# Machine-learning estimates for real and hypothetical materials

Crystal  Space group  System  Theory  Result
Mg$_{3}$In$_{2}$Ga$_{2}$  #12  -  ML-r2SCAN  bulk-to-shear modulus ratio 3.14
V₃Ti₁₄EuCaN₁₉  Pmm2  -  ML-r2SCAN  reflectance at 650 nm 52.5 %
Na7CaHfV7N16  R-3m  at 300 K  ML-r2SCAN  phononic part of the thermal conductivity 4.6 W/(m·K)
MgPt$_{2}$Ge  #62  -  ML-r²SCAN+rVV10  reflectance at 450 nm 50.2 %